Estimates for ideal, clean interfaces

crystal; method; remark; work of separation [J/m²]
tetragonal Nb₃B₂(100)/hexagonal CdS(10-10); estimated r2SCAN+rVV10; this method failed a lab check: work of separation; 2.2
Pm-3m VTc(100) on Fdd2 Ba3P4(010); estimated r2SCAN+rVV10; this method failed a lab check: work of separation; 2.3
Fm-3m AcH2(110) on P6/mmm VB2(10-12); estimated r2SCAN+rVV10; -; 1.9
cubic K₂Se(110)/cubic GaP(110); estimated r2SCAN+rVV10; -; 0.7
cubic Au(111)/tetragonal PdHg(101); estimated r2SCAN+rVV10; -; 2.3
cubic FeNi₃(111)/hexagonal Ta₄AlC₃(0001); estimated r2SCAN+rVV10; -; 5.1
P63/mmc Ta2GaC(0001) on P63/mmc Lu(10-10); estimated r2SCAN+rVV10; -; 4
P3121 GeO2(10-10) on I4/mmm KAgO(101); estimated r2SCAN+rVV10; -; 1